Task: estimate the ML-r2SCAN meta-GGA result for Cu2MgGeSe4 (Pmn2_1).
Answer: electronic permittivity by r2SCAN 9.0

Q: What does ML-HSE06, on the structure from HSEsol give for AlGaSb2 (P-4m2)?
A: The electronic permittivity in HSE06 is 11.7.

Task: estimate the ML-HSE06, on the structure from r2SCAN result for Ga3Si2Ge3C3N5 (I212121).
Answer: electronic permittivity in HSE06 5.88

Q: What does ML-HSE06 hybrid DFT give for RbBiSiO5 (Pna2_1)?
A: The electronic permittivity is 3.33.

Task: estimate the ML-HSE06 hybrid DFT result for NaTcO3F2 (Ama2).
Answer: electronic permittivity 2.56

Task: estimate the ML-r2SCAN meta-GGA result for Na2Si3O7·H2O (P2_1/c).
Answer: electronic permittivity 2.25

Q: What does ML-PBEsol+U give for NiSeO4 (P2/c)?
A: The electronic permittivity is 5.48.

Task: estimate the ML-HSE06 hybrid DFT result for Tl5Nb2Se4Br9 (Immm).
Answer: electronic permittivity 5.33

Task: estimate the ML-r2SCAN meta-GGA result for Mg3Y4O9 (R3m).
Answer: electronic permittivity by r2SCAN 3.53

Task: estimate the ML-r2SCAN meta-GGA result for Sr2LaScO5 (P-42_1m).
Answer: electronic permittivity 3.97

Task: estimate the ML-HSE06 hybrid DFT result for Sr3Hf2Mg9Fe3TcO21 (R3m).
Answer: electronic permittivity 3.90

Q: What does ML-HSE06 hybrid DFT give for Ca2CoNi2Bi2MoO11 (P2_1/c)?
A: The electronic permittivity is 5.22.